Output of a DFT surrogate for possibly hypothetical materials:

1. ZrGa2 on ZnS(001): ML-r2SCAN meta-GGA interface energy 0.25 J/m²
2. indium antimonide (#216), Sn_Sb: ML-r2SCAN+rVV10 with HSE06 band edges (remark: further charges may be stable) transition level above valence band (0/-1) 0.02 eV